Calculated results with some random noise added

β-Si$_3$N$_4$ (P6$_3$/m), complex formed by a C dopant on a Si site and a Mg dopant on a Si site ($\mathrm{C_{Si}}$–$\mathrm{Mg_{Si}}$); approximate HSE06; (0/1−) CTL above the VBM: 2.21 eV
wurtzite GaN (P63mc), B on Ga's site next to interstitial Ga; approximate HSE06 (remark: the host may rearrange around B_Ga–Ga_i(-1)); (0/1−) CTL above the VBM: 3.57 eV
cubic GaAs, complex formed by a Be dopant on a Ga site and the Ga vacancy ($\mathrm{Be_{Ga}}$–$\mathrm{V_{Ga}}$); approximate HSE06 (remark: Be_Ga–v_Ga can rearrange into a lower defect); (1−/2−) CTL above the VBM: 0.34 eV
diamond cubic Si, complex formed by P on a lattice site and P on a lattice site ($\mathrm{P_{Si}}$–$\mathrm{P_{Si}}$); approximate HSE06; (1+/0) CTL above the VBM: 0.64 eV
HfZrO4 (Pc), La on Zr's site next to Ta on Hf's site, an ordered alloy; approximate HSE06 (remark: the host may rearrange around La_Zr–Ta_Hf(+2)); (2+/1+) CTL above the VBM: 0.09 eV
c-In$_2$O$_3$, complex formed by a C dopant on an O site and a F dopant on an O site ($\mathrm{C_{O}}$–$\mathrm{F_{O}}$); approximate HSE06 (remark: C_O–F_O(+7) may not be converged; the host may rearrange around C_O–F_O(+5); C_O–F_O(+5) may not be converged); (7+/5+) CTL above the VBM: 1.24 eV
α-Al$_2$O$_3$, complex formed by a Ga dopant on an Al site and the Al vacancy ($\mathrm{Ga_{Al}}$–$\mathrm{V_{Al}}$); approximate HSE06 (remark: Ga_Al–v_Al can rearrange into a lower defect); (1−/2−) CTL above the VBM: 1.42 eV
α-quartz SiO$_2$ (P3$_2$21), complex formed by a B dopant on a Si site and a C dopant on an O site ($\mathrm{B_{Si}}$–$\mathrm{C_{O}}$); approximate HSE06; (0/1−) CTL above the VBM: 5.4 eV
InGaZnO4 (P2/m), N on O's site next to Sn on In's site, an ordered alloy; approximate HSE06 (remark: N_O–Sn_In(+5) may not be converged); (5+/1+) CTL above the VBM: 0.8 eV
monoclinic HfO2 (P21/c), interstitial N; approximate HSE06 (remark: N_i(-3) can rearrange into a lower defect; the host may rearrange around N_i(-3); N_i can rearrange into a lower defect); (1−/3−) CTL above the VBM: 3.38 eV
baddeleyite (ZrO$_2$), complex formed by a Cl dopant on an O site and a Sr dopant on a Zr site ($\mathrm{Cl_{O}}$–$\mathrm{Sr_{Zr}}$); approximate HSE06; (4+/3+) CTL above the VBM: -0.02 eV
wurtzite AlN, complex formed by a Be dopant on an Al site and a Hf dopant on an Al site ($\mathrm{Be_{Al}}$–$\mathrm{Hf_{Al}}$); approximate HSE06; (0/1−) CTL above the VBM: 5.26 eV
rutile SnO2 (P42/mnm), Al on Sn's site next to In on Sn's site; approximate HSE06 (remark: Al_Sn–In_Sn(+2) can rearrange into a lower defect; the host may rearrange around Al_Sn–In_Sn(+2); the host may rearrange around Al_Sn–In_Sn(+1)); (2+/1+) CTL above the VBM: -0.04 eV
beta-Ga$_2$O$_3$, complex formed by a Be dopant on a Ga site and a Cl dopant on an O site ($\mathrm{Be_{Ga}}$–$\mathrm{Cl_{O}}$); approximate HSE06; (2+/1+) CTL above the VBM: 0.27 eV
4H-SiC (P6$_3$mc), complex formed by a Cl dopant on a C site and a P dopant on a C site ($\mathrm{Cl_{C}}$–$\mathrm{P_{C}}$); approximate HSE06 (remark: Cl_C–P_C(+4) may not be converged); (4+/3+) CTL above the VBM: 0.95 eV
cubic diamond (C), complex formed by Al on a lattice site and Mg on a lattice site ($\mathrm{Al_{C}}$–$\mathrm{Mg_{C}}$); approximate HSE06; (1+/0) CTL above the VBM: 0.15 eV